According to ML-DFT-r2SCAN, the orthorhombic Zr₃IrPd₂ (221) surface in Cmmm has a surface formation energy of 1.5 J/m^2.